Source of all values: a machine-learned model estimating the named method's output, not calculations or measurements. Some random noise has been added.

The ML-estimated DFT-r2SCAN prediction for the bulk-to-interface transfer energy (dopant energy at the best interface site minus that in the semiconductor) of C49-TiSi2 (C49) on Ge(111) with the Al-on-Ge substitution at the interface (remark: an idealized interface) is about -0.8 eV.
As for the YPb2 (relaxed from COD 1523371)/SiGe(110) heterointerface hosting a single Pd interstitial (remark: an idealized interface), the dopant segregation energy with ML-estimated DFT-r2SCAN comes out at -2.3 eV.
For a system consisting of the a-HfO2/Ge(001) heterointerface hosting an interstitial F atom (remark: an idealized interface; a learned potential made the glass), the ML-estimated DFT-r2SCAN interface segregation energy (lowest-energy interface site minus semiconductor bulk site) is -1.15 eV.
For one H atom in an interstitial position at the interface between ScCu2Ga and Ge(001) (remark: an idealized interface), the ML-estimated DFT-r2SCAN segregation energy per dopant atom is -1.14 eV.
Modelling P occupying one Ge site placed at the Ti-on-Ge(001) interface (remark: an idealized interface) with ML-estimated DFT-r2SCAN, one finds that the interfacial dopant segregation energy is -2.8 eV.
For a system consisting of one In atom in place of a host Si atom at the interface between YH2 and Si(001) (remark: an idealized interface), the ML-estimated DFT-r2SCAN best-site segregation energy (interface minus semiconductor interior) is -0.8 eV.
Using ML-estimated DFT-r2SCAN, we find that the bulk-to-interface transfer energy (dopant energy at the best interface site minus that in the semiconductor) for the Sc3Si5/Si(001) interface with a single C interstitial (remark: an idealized interface) is -2.69 eV.
Turning to interstitial Ta placed at the TiB2-on-Si(111) interface (remark: an idealized interface), the ML-estimated DFT-r2SCAN minimum segregation energy (interface minus semiconductor interior, at the most favourable site) amounts to about -2.7 eV.
For the bulk-to-interface transfer energy (dopant energy at the best interface site minus that in the semiconductor) for C on a host lattice site at the interface that Ge(110) forms with Ru (remark: an idealized interface), the ML-estimated DFT-r2SCAN value is about -0.7 eV.
Within ML-estimated DFT-r2SCAN, the interfacial segregation energy for an interface between YIn3 and Si(001) containing Mg on a host lattice site (remark: an idealized interface) comes to -2.5 eV.
For Sn at a site normally held by Si where NbB (relaxed from COD 1511254) meets Si(001) (remark: an idealized interface), the ML-estimated DFT-r2SCAN segregation energy (best interface site versus semiconductor bulk, negative values favour pile-up) is -0.7 eV.
